Rough figures, taken from calculations and perturbed at random.

In this work, the binding energy (neutral defects, > 0 is attractive) for substitutional nitrogen neighboring interstitial oxygen in Si at the approximate HSE06 level is 0.86 eV.
What does approximate PBE0 give for the metastable (+1/0) charge transition level above the VBM of an aluminum substitutional on magnesium neighboring a boron substitutional on magnesium in MgO (remark: Al_Mg–B_Mg can rearrange into a lower defect)? about 6.9 eV.
What does approximate HSE06 give for the change in band lineup (In₀.₂₅Ga₀.₇₅N minus GaN) of B_Ga or B_In at the In₀.₂₅Ga₀.₇₅N/GaN(0001) interface (at a coverage of 2.85 × 10¹⁴ atoms cm⁻²)? -0.2 eV.
The change in band lineup (Ge minus Si₀.₂₅Ge₀.₇₅) that approximate r2SCAN assigns to Pb substituting for Ge or Si at the interface of Ge grown on Si₀.₂₅Ge₀.₇₅(001) (at a coverage of 0.79 × 10¹⁴ atoms cm⁻²) (remark: the alloy is an ordered stand-in) is about 0.0 eV.
With the approximate r2SCAN functional, the metastable (-1/-2) charge transition level above the VBM for a scandium substitutional on hafnium neighboring a strontium substitutional on hafnium in monoclinic HfO₂ (P2₁/c) (remark: the host may rearrange around Sc_Hf–Sr_Hf(-1)) works out to about 0.85 eV.
Turning to the ZnTe₀.₁₂₅S₀.₈₇₅/Ga₀.₈₁₂₅Al₀.₁₈₇₅P interface, coherently strained to (110)-oriented ZnS₀.₈₇₅Te₀.₁₂₅, the approximate HSE06 + SOC VBM of ZnS₀.₈₇₅Te₀.₁₂₅ relative to Al₀.₁₈₇₅Ga₀.₈₁₂₅P amounts to about -0.28 eV.
In approximate HSE06, the binding energy (Fermi level at the valence band maximum, > 0 is attractive) associated with Cl on Se's site next to a vacancy of Se in 2H-WSe2 (P63/mmc) is about 0.4 eV.
We report the approximate HSE06 impurity energy difference (Al₀.₅Ga₀.₅As bulk minus GaAs bulk) for B_Al or B_Ga at the Al₀.₅Ga₀.₅As/GaAs(001) interface (at a coverage of 1.56 × 10¹⁴ atoms cm⁻²) as about 0.1 eV.
According to approximate r2SCAN, the E_rel (lowest found at r = 3.56 Å, q = -1, zero at the nearest pair) for substitutional aluminum neighboring substitutional germanium in cubic C (Fd3̄m) equals about -3.12 eV.
